Surrogate-model predictions

## Ac(111) on top of Ni₃Se₂(10-11)
estimated r²SCAN+rVV10 results
work of separation: 2.26 J/m²

## In(101) on top of β-W(110)
estimated r²SCAN+rVV10 results
work of separation: 3.2 J/m²

## Y₂BiO₂(001) on top of YZn(100)
estimated r²SCAN+rVV10 results
work of separation: 2.64 J/m²

## HfO₂(110) (polar orthorhombic hafnia structure)/Ag(111) interface
estimated r²SCAN+rVV10 results
remark: this method failed a lab check: a work of adhesion's change between two substrates
work of separation: 1 J/m²

## YN(100) on top of ferroelectric orthorhombic ZrO₂(100)
estimated r²SCAN+rVV10 results
work of separation: 1.78 J/m²

## NbAu₂(11-20) on top of hexagonal NbN(10-10)
estimated r²SCAN+rVV10 results
work of separation: 2.56 J/m²

## CuAu(101) on top of Te₂SO₇(010)
estimated r²SCAN+rVV10 results
remark: this method failed a lab check: work of separation
work of separation: 0.35 J/m²

## fcc Co(100) on top of HfRu(100)
estimated r²SCAN+rVV10 results
work of separation: 4.55 J/m²

## ScSi(010) on top of CuInS₂(110)
estimated r²SCAN+rVV10 results
remark: this method failed a lab check: work of separation
work of separation: 1.7 J/m²

## SrIn₂P₂(0001) on top of Na₂Se(111)
estimated r²SCAN+rVV10 results
work of separation: 0.43 J/m²

## FePt(100) on top of WSi₂(110)
estimated r²SCAN+rVV10 results
work of separation: 4.34 J/m²

## YB₂(10-11) on top of SrCN₂(01-12)
estimated r²SCAN+rVV10 results
remark: this method failed a lab check: work of separation
work of separation: 1.09 J/m²

## PdSb₂(100) on top of Sr₂Nb₅O₉(001)
estimated r²SCAN+rVV10 results
work of separation: 1.12 J/m²

## MgI₂(01-11) on top of RbYS₂(11-20)
estimated r²SCAN+rVV10 results
work of separation: 0.53 J/m²

## Ta-terminated TaB₂(0001) (aluminium diboride type)/CoAl(110) interface
estimated r²SCAN+rVV10 results
remark: this method has passed no lab check, and failed one on pairs that react
work of separation: 4.95 J/m²

## Ti(0001) on top of TiSi₂(010) (Cmcm)
estimated r²SCAN+rVV10 results
work of separation: 5.1 J/m²

## LuPd(100) on top of MnSb(10-10)
estimated r²SCAN+rVV10 results
work of separation: 2.45 J/m²

## Au(111) on top of K(110)
estimated r²SCAN+rVV10 results
work of separation: 1.33 J/m²

## TiAl(110) on top of Ge(100)
estimated r²SCAN+rVV10 results
remark: this method failed a lab check: work of separation
work of separation: 2.88 J/m²

## NiSi(111) on top of ZrH₂(112)
estimated r²SCAN+rVV10 results
work of separation: 2.9 J/m²

## HgIn(10-14) on top of Co₂Si(100)
estimated r²SCAN+rVV10 results
work of separation: 2.63 J/m²

## TiN(100) on top of FePt(101)
estimated r²SCAN+rVV10 results
work of separation: 1.98 J/m²

## CsCuO(010) on top of tetragonal HfO₂(101)
estimated r²SCAN+rVV10 results
work of separation: 0.49 J/m²

## I4/mmm ZrAl3(001) on I4/mcm Hf2Si(211)
estimated r²SCAN+rVV10 results
work of separation: 3.06 J/m²